compound & symmetry & theory & result \\
\hline
Ca3Zn9Cu8Pd3 & Immm & ML-r2SCAN meta-GGA & stiffness coefficient c13 73 GPa \\
La4Rh3Sb8 & P-4m2 & ML-r2SCAN+rVV10 & absorption cross section per particle volume (C_abs/V) for a small sphere immersed in water, 700 to 1350 nm 6.60 μm²/μm³ \\
Ag2HfF8 & P-3m1 & ML-r2SCAN meta-GGA & valence-band hole effective mass within the ab plane 8.0 m_e \\
Ag2AuBi2 & P31m & ML-r2SCAN+rVV10 & ε_2 at 1.25 eV excluding the intraband (Drude) term 40.6 \\
Zr2PtN & Cmcm & ML-r2SCAN meta-GGA & min. plasma freq. 2.92 eV \\
La3In5 & Cmcm & ML-r2SCAN meta-GGA & R at λ = 633 nm 53.8 % \\
Ni2PtAg & P4/mmm & ML-r2SCAN meta-GGA & ε_2 at 1.5 eV excluding the intraband (Drude) term 25.3 \\
Nb2Mn3Ga & Cmmm & ML-r2SCAN meta-GGA & spin polarisation at the Fermi level 3 % \\
Ca6Ti6Bi4Pt3O30 & P2_1/c & ML-r2SCAN+rVV10 & energy offset of the second conduction band from the first 0.07 eV \\
Ca2SrAg3 & P4/mmm & ML-r2SCAN meta-GGA & ε_2 at 0.75 eV excluding the intraband (Drude) term 4.97 \\
InGa4Sb5 & Imm2 & ML-r2SCAN+rVV10 & m*_DOS,h 0.68 m_e \\
Mg3O2Se & P4/mmm & ML-r2SCAN with spin–orbit coupling & spin-splitting parameter α of the conduction band 0.0000 eV Å \\